Surrogate-model predictions

Crystal  Case  Functional  Complex binding energy, Mn_Hf(+1) + Ti_Hf(0) → Mn_Hf–Ti_Hf(+1) [eV]
baddeleyite-type HfO2  Mn atom occupying a Hf site paired with Ti in place of one Hf atom  estimated HSE06  0.15